Estimates from a network trained on simulations for possibly hypothetical materials

Li₂Hf₃Mg₂N₆ (P4₂/n); ML-r2SCAN; C13: 79 GPa
YP₃O₉ (Cc); ML-r2SCAN; C13: 20 GPa
Ca₃BiO₇ (Cmcm); ML-r2SCAN; C13: 68 GPa
La₃ScO₆ (R3̄); ML-r2SCAN; C13: 95 GPa
Y2AuPt (Pmn21); ML-r2SCAN; C13: 76 GPa
Ta6N5 (P3112); ML-r2SCAN; C13: 211 GPa
Al5Ga2B2Te8P3 (R-3m); ML-r²SCAN+rVV10; C13: 8 GPa
Hf₄MnInGeN₃ (P6̄m2); ML-r2SCAN; C13: 109 GPa
La2ZnAl3 (P63/mmc); ML-r2SCAN; C13: 42 GPa
V₂PdIr (P6₃/mmc); ML-r2SCAN; C13: 145 GPa
LaY₂Ni₄In₂ (C2/m); ML-r2SCAN; C13: 67 GPa
CaMnSiO₄ (Pnma); ML-r²SCAN+U; C13: 75 GPa